Pm$\bar{3}$m Na$_3$OCl(110)/P2$_1$/c LaVO$_4$(010); ML-r²SCAN+rVV10 with HSE06 band edges; conduction band lineup (Na$_3$OCl measured from LaVO$_4$): 1.19 eV